Machine-learning estimates:

Calculations on the crystalline Zr₃Ti/amorphous ZrO₂ interface, interfacial oxygen 2 nm⁻² with ML-DFT (r2SCAN) (remark: a learned potential made the glass; this method failed a lab check) yield an eWF of 3.52 eV. With ML-r2SCAN with HSE06's shift, we obtain for Y–Ti–O glass (27.3 at.% Y, 10.6 at.% Ti and 62.1 at.% O) (remark: a learned potential made the glass; this method failed a lab check) an estimated optical band gap (Tauc) of 4.57 eV. With ML-r2SCAN+rVV10 with HSE06 band edges, we obtain for N_Te in tellurium dioxide (space group C2/c) (remark: further charges may be stable) a (0/1−) defect level above the top of the valence band of 1.11 eV. With an ML model of an optimally tuned hybrid with spin-orbit coupling, we obtain for AcSbO₄ (space group Pbcn) an estimated bandgap energy of 5.48 eV. Calculations on the (0 0 1) surface of BaZn₂N₂ (space group I4/mcm) with ML-DFT (r2SCAN) yield an IP of 1.40 eV. Calculations on Os (0001) in contact with B-terminated HfB₂ (0001) with ML-r2SCAN+rVV10 (remark: this method failed a lab check) yield a work of separation of 5.27 J m⁻². Calculations on Ba₃(CO₃)Cl₄ (space group P2₁) with ML-DFT (r2SCAN) yield a conduction-band effective mass of 1.12 m₀. With ML-r2SCAN+D3, we obtain for GaGeAsSe glass (atomic ratio Ga:Ge:As:Se = 53:12:20:15) (remark: a learned potential made the glass) an E_form of -0.33 eV/atom. With ML-DFT (r2SCAN), we obtain for the (0001) surface of Sr3NiRu2O9 (space group P63/mmc) an IP of 4.38 eV. With ML-hybrid DFT (HSE06), we obtain for O vacancy in TbBi2O4F (space group P-1) (remark: further charges may be stable; 4f levels left out) a (1+/0) defect level above the top of the valence band of 2.53 eV. With ML-DFT (r2SCAN), we obtain for CsEr3Se5 (space group Pnma) an ion-clamped dielectric constant (r²SCAN) of 5.73. With ML-r2SCAN+rVV10, we obtain for Ti–Bi–La–O glass (22.1 at.% Ti, 8.9 at.% Bi, 4.6 at.% La and 64.4 at.% O) (remark: a learned potential made the glass) a tensile modulus of 93 GPa. With ML-DFT (r2SCAN), we obtain for V₆AlMo₂ (space group Fmmm) an unscreened plasma frequency of 3.38 eV. With ML-DFT (r2SCAN), we obtain for the (1 0 0) surface of Zr₂Mn₂Ba (space group Cmcm) a vacuum work function of 2.37 eV. Calculations on V_Ir⁰ in SrMg₂Ir₂B (space group P4/mmm) (Ir-rich) with ML-DFT (r2SCAN) yield a defect formation energy of 2.55 eV. Calculations on Sr2Co4GaSi3 (space group P4mm) with ML-r2SCAN, quasi-harmonic to first order yield a direction-averaged linear expansion coefficient α_L(300 K) computed with the r2SCAN functional of 12.1 ppm/K. With ML-G0W0 with spin-orbit coupling, we obtain for RbCd₂MnO₄(OH)₄ (space group P1̄) an estimated bandgap energy of 3.06 eV. With ML-r2SCAN with HSE06 band edges, we obtain for ZrIr3 on H-terminated diamond(001) (remark: this method failed a lab check) a Schottky barrier height for electrons of 4.40 eV. Calculations on C12A7 (space group I4̄) with ML-PBE0 (remark: without LO-TO splitting) yield a highest phonon wavenumber at q = 0 (without LO–TO splitting) of 930 1/cm. With ML-r2SCAN+U+rVV10, we obtain for FrAgFe2Br8 (space group P-3) a conduction-band effective mass of 19.5 m₀. With ML-HSE06 + spin-orbit coupling, we obtain for the junction between InAlAs (In content 62.5%) and Al₀.₁₂₅Ga₀.₈₇₅As₀.₆₂₅Sb₀.₃₇₅ grown on AlAs₀.₆₂₅P₀.₃₇₅(001) (remark: this method failed a lab check) an E_c(Al₀.₁₂₅Ga₀.₈₇₅As₀.₆₂₅Sb₀.₃₇₅) - E_c(In₀.₆₂₅Al₀.₃₇₅As) of 0.29 eV. With ML-hybrid DFT (HSE06), we obtain for the (1 1 1̄) surface of CsBaGdIn₂Te₆ (space group C2/m) (from the bulk band edges) an IP of 5.16 eV. Calculations on Mg3Zn5O11 (space group Pca21) with ML-hybrid DFT (HSE06) yield an estimated bandgap energy of 3.26 eV. Calculations on V₁₈Re₃Ni₄Au₅ (space group Pm3̄) with ML-DFT (r2SCAN) yield an unscreened plasma frequency of 1.75 eV.